Estimated by a model fitted to DFT

Formula	Symmetry	Case	Theory	Result
zinc-blende InP	-	complex of a Sn atom occupying an In site and W at an In site	ML-predicted HSE06	binding energy of the +2 complex -0.2 eV
wurtzite GaN	P63mc	Sr on Ga's site next to interstitial Be	estimated HSE06	binding energy, neutral complex from neutral partners 4.1 eV
romarchite (SnO)	-	complex of the Ta_Sn substitutional defect and an interstitial Na atom at nearest-neighbour separation	estimated HSE06	binding energy, neutral complex from neutral partners -0.18 eV
4H-SiC	P63mc	Pt substituting for Si adjacent to Ag on the C sublattice	ML-estimated HSE06	binding energy (positive if they attract) (Fermi level at the valence band's top) 1.35 eV